Surrogate-model predictions

beta-Ga2O3 [C2/m], Ba on Ga's site next to Zn on Ga's site; ML-predicted HSE06; association energy (> 0 is attractive) for Ba$_\text{Ga}^{+}$ + Zn$_\text{Ga}^{0}$ -> (Ba$_\text{Ga}$–Zn$_\text{Ga}$)$^{+}$ 0.67 eV
baddeleyite (zirconium dioxide), (Cl$_\text{O}$ + C$_\text{Zr}$) complex; ML-HSE06; association energy (> 0 is attractive) for C$_\text{Zr}^{2+}$ + Cl$_\text{O}^{3+}$ -> (C$_\text{Zr}$–Cl$_\text{O}$)$^{5+}$ 1.92 eV
germanium-I, (C$_\text{i}$ + Cd$_\text{Ge}$) complex; ML-predicted HSE06; association energy (> 0 is attractive) for Fermi level in the middle of the gap 0.89 eV
hafnium orthosilicate [I4$_1$/amd], (Mg$_\text{Hf}$ + La$_\text{Hf}$) complex; estimated HSE06; association energy (> 0 is attractive) for La$_\text{Hf}^{0}$ + Mg$_\text{Hf}^{+}$ -> (La$_\text{Hf}$–Mg$_\text{Hf}$)$^{+}$ 0.69 eV
monoclinic hafnia, (Li$_\text{i}$ + Si$_\text{O}$) complex; ML-predicted HSE06; association energy (> 0 is attractive) for Fermi level at the host's own trapped hole's level -0.93 eV
A-type lanthana, (Cr$_\text{i}$ + Li$_\text{La}$) complex; ML-HSE06; association energy (> 0 is attractive) for neutral pair from neutral constituents 5.69 eV
zinc blende SiGe [F$\bar{4}$3m], (F$_\text{Si}$ + Co$_\text{Ge}$) complex, alloy with ordered site occupancy; ML-predicted HSE06; association energy (> 0 is attractive) for Co$_\text{Ge}^{0}$ + F$_\text{Si}^{0}$ -> (Co$_\text{Ge}$–F$_\text{Si}$)$^{0}$ 1.41 eV
zinc blende gallium(III) arsenide [F$\bar{4}$3m], (Li$_\text{i}$ + As$_\text{Ga}$) complex; ML-HSE06; association energy (> 0 is attractive) for As$_\text{Ga}^{+}$ + Li$_\text{i}^{+}$ -> (As$_\text{Ga}$–Li$_\text{i}$)$^{2+}$ -0.3 eV
cubic diamond (carbon), (Sn$_\text{C}$ + Au$_\text{C}$) complex; ML-predicted HSE06; association energy (> 0 is attractive) for Fermi level in the middle of the gap 2.87 eV
wurtzite gallium(III) nitride, (W$_\text{Ga}$ + C$_\text{N}$) complex; ML-HSE06; association energy (> 0 is attractive) for neutral pair from neutral constituents 3.16 eV
w-aluminum nitride, (Zn$_\text{Al}$ + Ta$_\text{Al}$) complex; ML-estimated HSE06; association energy (> 0 is attractive) for Ta$_\text{Al}^{2+}$ + Zn$_\text{Al}^{-}$ -> (Ta$_\text{Al}$–Zn$_\text{Al}$)$^{+}$ 1.17 eV
tetragonal STO, (Zn$_\text{Sr}$ + O$_\text{Sr}$) complex; ML-HSE06; association energy (> 0 is attractive) for neutral pair from neutral constituents 0.33 eV
molybdenite (molybdenum disulphide) [P6$_3$/mmc], (In$_\text{Mo}$ + Ge$_\text{Mo}$) complex; ML-predicted HSE06; association energy (> 0 is attractive) for Ge$_\text{Mo}^{-}$ + In$_\text{Mo}^{-}$ -> (Ge$_\text{Mo}$–In$_\text{Mo}$)$^{2-}$ -0.03 eV
zinc blende indium(III) phosphide, (As$_\text{In}$ + As$_\text{In}$) complex; ML-predicted HSE06; association energy (> 0 is attractive) for As$_\text{In}^{0}$ + As$_\text{In}^{0}$ -> (As$_\text{In}$–As$_\text{In}$)$^{0}$ 0.36 eV
alpha-aluminum oxide, (In$_\text{Al}$ + F$_\text{O}$) complex; surrogate HSE06; association energy (> 0 is attractive) for Fermi level in the middle of the gap 0.14 eV
rutile germania [P4$_2$/mnm], (Zn$_\text{Ge}$ + Sc$_\text{Ge}$) complex; ML-estimated HSE06; association energy (> 0 is attractive) for Sc$_\text{Ge}^{-}$ + Zn$_\text{Ge}^{2-}$ -> (Sc$_\text{Ge}$–Zn$_\text{Ge}$)$^{3-}$ -0.79 eV
IGZO [P2/m], (W$_\text{In}$ + Mg$_\text{In}$) complex, alloy with ordered site occupancy; ML-estimated HSE06; association energy (> 0 is attractive) for Fermi level at the conduction band minimum 0.37 eV
diamond cubic silicon [Fd$\bar{3}$m], (Br$_\text{Si}$ + As$_\text{Si}$) complex; estimated HSE06; association energy (> 0 is attractive) for As$_\text{Si}^{+}$ + Br$_\text{Si}^{+}$ -> (As$_\text{Si}$–Br$_\text{Si}$)$^{2+}$ 0.4 eV
2H-tungsten diselenide, (Si$_\text{Se}$ + K$_\text{W}$) complex; estimated HSE06; association energy (> 0 is attractive) for K$_\text{W}^{0}$ + Si$_\text{Se}^{0}$ -> (K$_\text{W}$–Si$_\text{Se}$)$^{0}$ 1.62 eV
zinc-blende ZnS [F-43m], Ag on Zn's site next to B on Zn's site; ML-estimated HSE06; association energy (> 0 is attractive) for Fermi level at the valence band maximum 0.35 eV
HfZrO4 [Pc], K on Zr's site next to W on Hf's site, an ordered alloy; ML-estimated HSE06; association energy (> 0 is attractive) for K$_\text{Zr}^{0}$ + W$_\text{Hf}^{2+}$ -> (K$_\text{Zr}$–W$_\text{Hf}$)$^{2+}$ 0.46 eV
α-quartz silicon dioxide, (N$_\text{i}$ + Ca$_\text{Si}$) complex; ML-predicted HSE06; association energy (> 0 is attractive) for Fermi level at the valence band maximum 1.67 eV
rutile SnO2 [P42/mnm], Sn on O's site next to interstitial Ni; surrogate HSE06; association energy (> 0 is attractive) for Sn$_\text{O}^{0}$ + Ni$_\text{i}^{0}$ -> (Sn$_\text{O}$–Ni$_\text{i}$)$^{0}$ 1.25 eV
cubic BAs [F-43m], In on B's site next to interstitial C; ML-HSE06; association energy (> 0 is attractive) for neutral pair from neutral constituents 0.23 eV
wurtzite BeO [P63mc], N on O's site next to interstitial N; ML-HSE06; association energy (> 0 is attractive) for N$_\text{O}^{0}$ + N$_\text{i}^{0}$ -> (N$_\text{O}$–N$_\text{i}$)$^{0}$ 3.03 eV
B4 zinc(II) oxide, (K$_\text{i}$ + As$_\text{Zn}$) complex; estimated HSE06; association energy (> 0 is attractive) for As$_\text{Zn}^{3+}$ + K$_\text{i}^{+}$ -> (As$_\text{Zn}$–K$_\text{i}$)$^{4+}$ -1.36 eV
copper(I) oxide [Pn$\bar{3}$m], (Cr$_\text{i}$ + Hf$_\text{Cu}$) complex; estimated HSE06; association energy (> 0 is attractive) for Hf$_\text{Cu}^{0}$ + Cr$_\text{i}^{0}$ -> (Hf$_\text{Cu}$–Cr$_\text{i}$)$^{0}$ 0.88 eV
zinc-blende GaP [F-43m], N on P's site next to Se on P's site; ML-estimated HSE06; association energy (> 0 is attractive) for Fermi level at the valence band maximum 0.04 eV
bixbyite indium(III) oxide [Ia$\bar{3}$], (Sr$_\text{In}$ + Ca$_\text{In}$) complex; ML-predicted HSE06; association energy (> 0 is attractive) for Ca$_\text{In}^{0}$ + Sr$_\text{In}^{0}$ -> (Ca$_\text{In}$–Sr$_\text{In}$)$^{0}$ 0.74 eV
2H-tungsten disulphide, (Si$_\text{W}$ + Al$_\text{W}$) complex; ML-predicted HSE06; association energy (> 0 is attractive) for Al$_\text{W}^{-}$ + Si$_\text{W}^{-}$ -> (Al$_\text{W}$–Si$_\text{W}$)$^{2-}$ 0.09 eV
3C-SiC [F-43m], B on Si's site next to Sn on C's site; estimated HSE06; association energy (> 0 is attractive) for neutral pair from neutral constituents 2.59 eV
zinc blende boron nitride, (V$_\text{B}$ + Y$_\text{B}$) complex; ML-predicted HSE06; association energy (> 0 is attractive) for neutral pair from neutral constituents 2.24 eV